Compound & Space group & System & Method & Remark & Result \\
\hline
orthorhombic Mg2CuAu5 & Pbam, orthorhombic & - & ML-r2SCAN, from the Fermi surface & - & mean plasma frequency 7.14 eV \\
orthorhombic Cr5Rh6Zn & Immm, orthorhombic & - & ML-r2SCAN & - & estimated band gap 0.00 eV \\
bilayer AgTe & - & - & ML-r2SCAN+rVV10 & this method failed a lab check & work of separation 0.366 J/m² \\
La3NdBe2O8 & P-1 & (1-11) surface & ML-r2SCAN+rVV10 & - & surface energy 1.26 J/m² \\
AlAs0.5625P0.4375/In0.3125Ga0.6875P on GaAs(001) & - & - & ML-HSE06 + spin-orbit coupling & this method failed a lab check & hole barrier from the first layer into the second -0.29 eV \\
orthorhombic BaAgScTe2Se & Cmcm, orthorhombic & - & ML-r2SCAN & - & electronic permittivity by r2SCAN 8.7 \\
hexagonal RbHfReN4 (11-20) surface & P63, hexagonal & - & ML-r2SCAN+rVV10 & - & ionization energy 4.87 eV \\
triclinic YAl4In3Ga12Au20 & P1, triclinic & - & ML-r2SCAN & - & plasma frequency 4.30 eV \\